ML-r²SCAN gives hexagonal Ba₂Mg₁₀P₄Pt₃ [No. 191] a resistivity ρ at 300 K of 53 μΩ-cm. ML-r²SCAN gives Ti3V2N6 [I4/mmm] a resistivity ρ at 300 K of 70 μΩ-cm.